Estimates for ideal, clean interfaces

Formula & Functional & Remark & Work of separation (WoS) [J/m^2] \\
\hline
Pt$_2$Si(100) [I4/mmm] deposited on Fe$_2$B(101) [I4/mcm] & ML-estimated r2SCAN+rVV10 & - & 3.55 \\
MgCl$_2$(0001) [P$\bar{3}$m1] deposited on LuNiSb(100) [F$\bar{4}$3m] & ML-estimated r2SCAN+rVV10 & - & 0.41 \\
LuPd(110) [Pm$\bar{3}$m] deposited on TiS$_3$(10$\bar{1}$) [P2$_1$/m] & ML-estimated r2SCAN+rVV10 & this method failed a lab check: work of separation & 2.46 \\
Cu$_3$AsS$_4$(010) [Pmn2$_1$] deposited on GaGeTe(0001) [R$\bar{3}$m] & ML-estimated r2SCAN+rVV10 & - & 0.29 \\
Hf$_2$S(0001) [P6$_3$/mmc] deposited on BeSe(110) [F$\bar{4}$3m] & ML-estimated r2SCAN+rVV10 & this method failed a lab check: work of separation & 2.02 \\
ZnTe(111)A [F$\bar{4}$3m] deposited on InP(111)A [F$\bar{4}$3m] & ML-estimated r2SCAN+rVV10 & - & 1.08 \\
TiN(100) [Fm$\bar{3}$m] deposited on TiW(100) [Fd$\bar{3}$m] [bcc (100)] & ML-estimated r2SCAN+rVV10 & - & 2.36 \\
BN(100) [F$\bar{4}$3m] deposited on ZnAs(100) [Pbca] & ML-estimated r2SCAN+rVV10 & - & 1.18 \\
SrSi$_6$N$_8$(010) [Imm2] deposited on InBO$_3$(10$\bar{1}$4) [R$\bar{3}$c] & ML-estimated r2SCAN+rVV10 & - & 2.45 \\
BaAg$_5$(10$\bar{1}$0) [P6/mmm] deposited on TbZn(110) [Pm$\bar{3}$m] & ML-estimated r2SCAN+rVV10 & - & 1.89 \\
Ba$_3$TiS$_5$(001) [I4/mcm] deposited on IrP$_3$(100) [Im$\bar{3}$] & ML-estimated r2SCAN+rVV10 & - & 1.23 \\
Pnma ZrPtGe(001) on P4/mmm NbIr(110) & ML-estimated r2SCAN+rVV10 & - & 4.08 \\
Au(100) [Fm$\bar{3}$m] deposited on Ti$_2$AlC(0001) [P6$_3$/mmc] & ML-estimated r2SCAN+rVV10 & - & 4.34 \\
WB$_2$(10$\bar{1}$2) [P6$_3$/mmc] deposited on NiB(010) [Cmcm] & ML-estimated r2SCAN+rVV10 & - & 3.65 \\
BeS(111)B [F$\bar{4}$3m] deposited on PtS(100) [P4$_2$/mmc] & ML-estimated r2SCAN+rVV10 & - & 1.46 \\
Fd-3m LuIr2(100) on Pnma Ca2Si(001) & ML-estimated r2SCAN+rVV10 & this method failed a lab check: work of separation & 2.57 \\